Rough figures, taken from calculations and perturbed at random.

For reference, the approximate HSE06 with spin–orbit coupling segregation energy from the bulk for As for Si in plane 1 (site 1, with 2 Ge and 2 Si as neighbours) at a contact of amorphous Ti0.50(Si,Ge)0.50 on Si0.5Ge0.5, sample 12 is about -1.2 eV.
Going by approximate r2SCAN (VASP, relaxed), the segregation energy from the bulk for Si0.5Ge0.5 contacted by an amorphous Ti0.33(Si,Ge)0.67 film containing gallium on germanium site 6 (adjacent to 3 Ti, 1 Ge and 2 Si, sample 3) should be -0.6 eV.
Approximate HSE06 with spin–orbit coupling puts the segregation energy from the bulk for B for Ge in the film (site 3, with 5 Ti and 2 Ge as neighbours) at a contact of amorphous Ti0.50(Si,Ge)0.50 on Si0.5Ge0.5, sample 3 at about -0.31 eV.
Here the segregation energy from the bulk for Si0.5Ge0.5 contacted by an amorphous Ti0.33(Si,Ge)0.67 film incorporating boron on silicon site 7 (adjacent to 4 Ti, 2 Ge and 2 Si, sample 4) is given by approximate HSE06 (Ansatz, unrelaxed) as about -0.6 eV.
Within the approximate HSE06 (VASP, unrelaxed, k points: 2) approximation, the segregation energy from the bulk for the P impurity occupying Si site 13 in the amorphous Ti0.50Si0.50 contact film on Si (sample 8, neighbouring atoms: 6 Ti and 1 Si) takes the value -1.12 eV.
Question: For P for Si in plane 2 (site 4, with 1 Ni, 2 Ge and 2 Si as neighbours) at a contact of amorphous Ni0.50(Si,Ge)0.50 on Si0.5Ge0.5, sample 4, what is the segregation energy from the bulk in approximate HSE06 with spin–orbit coupling? Answer: about -1.1 eV.
Note that the approximate r2SCAN (Ansatz, on VASP's structure, k points: 4) segregation energy from the bulk for the C dopant occupying Si site 2 in layer 3 of an amorphous Ti0.62(Si,Ge)0.38 contact to Si0.5Ge0.5 (2 Ge and 2 Si nearest neighbors, sample 1) is about -0.33 eV.
When C in a void on the film side of the a-Co0.50Si0.50/Si interface (sample 1, site 1, neighbors: 3 Si) is treated with approximate HSE06 with spin–orbit coupling, the segregation energy from the bulk is about -1.0 eV.
[approximate r2SCAN (VASP, unrelaxed, k points: 4)] The segregation energy from the bulk for B_Si at the a-Ti0.50Si0.50/Si contact (sample 26, plane 2, site 2, neighbours: 1 Ti, 4 Si) is about -0.9 eV.
We report the approximate HSE06 with spin–orbit coupling segregation energy from the bulk for As for Si in plane 1 (site 4, with 3 Ti and 3 Si as neighbours) at a contact of amorphous Ti0.50Si0.50 on Si, wide sample 1 as -0.76 eV.
The approximate HSE06 (Ansatz, unrelaxed) functional places the segregation energy from the bulk for sample 10 of the contact of amorphous Ti0.50Si0.50 on silicon with Si replaced by B at plane 2, site 2 (4 Si neighbours) at -0.8 eV.
We consider sample 2 of the junction between Si0.5Ge0.5 and amorphous Ni0.50(Si,Ge)0.50 with P in place of Ge (atomic layer 1, site 3, first coordination shell: 1 Ni, 1 Ge, 2 Si), for which the approximate r2SCAN (VASP, unrelaxed, k points: 2) segregation energy from the bulk is about -0.8 eV.
In this work, the segregation energy from the bulk for P_Si at the a-Ni0.50Si0.50/Si contact (sample 2, plane 2, site 4, neighbours: 1 Ni, 4 Si) at the approximate r2SCAN (Ansatz, unrelaxed) level is -0.62 eV.
In this work, the segregation energy from the bulk for Sb in a void of the film (site 2, with 4 Zr and 5 Si as neighbours) at a contact of amorphous Zr0.50Si0.50 on Si, sample 2 at the approximate r2SCAN (VASP, relaxed) level is about -1.2 eV.
For the segregation energy from the bulk for the Si-site phosphorus dopant surrounded by 5 Ti and 2 Ge within amorphous Ti0.62(Si,Ge)0.38 in contact with Si0.5Ge0.5 (site 3, sample 1), the approximate r2SCAN (VASP, relaxed) value is about -1.07 eV.
